Estimates, from a fitted model

The room-temperature ML-estimated Young's modulus in Au₃Pd₂Ag₄V₃ is 123 gigapascals.
Ta₀.₇₈Mn₀.₂₂O's room-temperature ML-estimated Young modulus is 157 GPa.